Throughout this document, values are a machine-learned model's estimates of what the named functional would produce, not calculations or measurements. Some random noise has been added.

With ML-r²SCAN, the segregation energy (best interface site versus semiconductor bulk, negative values favour pile-up) for interstitial Ag at the Si(111) face beneath a layer of YGa (remark: an idealized interface) is -4.5 eV.
Note that the ML-r²SCAN relaxed film-substrate work of separation for Co(0001) bonded to Si2N2O(110) (sinoite type) with N at a coverage of 0.33 ML in between (remark: not checked against measurements) is about 1.6 J m-2.
In the ML-HSE06 description of a defect pair of the palladium interstitial and a substitutional bismuth impurity (Pd_{i}–Bi_{Ge}) in diamond-cubic Ge, the binding energy (positive if they attract) (between neutral defects) is 0.5 eV.
The entry for a substitutional F impurity at the Te site complexed with the H interstitial in cubic ZnTe records the ML-HSE06 binding energy of the complex (neutral defects, energy released on pairing) as 1.9 eV.
This section concerns Al on Si's site next to S on N's site in beta-Si3N4 (P63/m), whose binding energy for neutral pair from neutral constituents (> 0 is attractive) in ML-HSE06 is 5.8 eV.
We consider a single Bi atom replacing Si at the interface of SiGe(110) with an overlayer of Lu (hcp) (remark: an idealized interface), for which the ML-r²SCAN bulk-to-interface transfer energy (dopant energy at the best interface site minus that in the semiconductor) is -1.0 eV.
Here the relaxed separation energy per unit area for the La(111)/Ti2N(101) (anti-rutile type) interface with Cl at a dose of 2.6e14 cm^-2 (remark: not checked against measurements) is given by ML-r²SCAN as 1.74 J m-2.
We consider a defect pair of interstitial fluorine and interstitial boron in tetragonal GeO2, for which the ML-HSE06 binding energy for neutral defects (positive means attraction) is 3.97 eV.
